Values estimated by a neural network for possibly hypothetical materials (not first-principles results):

a-Se0.57Ge0.28Te0.15 / ML-hybrid DFT (HSE06) (remark: a learned potential made the glass) / estimated energy gap excluding band tails: 2.02 eV
CaAlVO5 (C2/c), substitutional Co impurity at the Al site / ML-DD-RSH-CAM (remark: further charges may be stable) / (0/1+) level relative to the valence band maximum: 1.18 eV
MnMg2Se5 (Pmm2) / ML-DFT (r2SCAN) / Drude plasma energy ħΩ_p: 2.04 eV
Zr3Pd2Zn (P4/mmm), (212) facet / ML-DFT (r2SCAN) / E_vac − E_F: 3.80 eV
Ba2V3Si3BIr (R3m), (0001) facet / ML-DFT (r2SCAN) / E_vac − E_F: 1.90 eV
La2PtCuZn4 (Amm2) / ML-DFT (r2SCAN) / enthalpy of formation: -0.54 eV atom⁻¹
Nb5B6 (Cmmm), (010) surface / ML-r2SCAN+rVV10 / E_vac − E_F: 4.16 eV
interface of InAlAs (In fraction 0.75) with AlSb, pseudomorphic on InP(110) / ML-HSE06+SOC (remark: this method failed a lab check) / valence-band edge of In0.75Al0.25As above that of AlSb: -0.55 eV
W3Cr on amorphous Al2O3 / ML-DFT (r2SCAN) (remark: a learned potential made the glass; this method failed a lab check) / effective metal work function: 4.05 eV
a-Te0.61Se0.36Sb0.03 / ML-r2SCAN with HSE06's shift (remark: a learned potential made the glass; this method failed a lab check) / estimated E_Tauc: 0.60 eV
Be4Zn6Hg5Te15 (Cc), at 300 K / ML-DFT (r2SCAN) / phonon thermal conductivity of the isotopically pure crystal: 1.26 W/(m·K)
In(101)/Ta2B(101) interface / ML-r2SCAN+rVV10 (remark: this method failed a lab check) / work of separation: 2.88 J m-2
NaScGeO4 (Pnma) / ML-DFT (r2SCAN) / effective mass (holes): 3.21 m₀
BaB12H12 (P31c) / ML-DFT (r2SCAN) / enthalpy of formation: -0.40 eV atom⁻¹
In2O3F3 (P1) / ML-r2SCAN+U / conduction-band effective mass: 1.91 m₀
fcc Th(111)/hexagonal BN(0001) / ML-r2SCAN+rVV10 with HSE06 band edges (remark: this method failed a lab check) / Schottky barrier Φ_n: 1.63 eV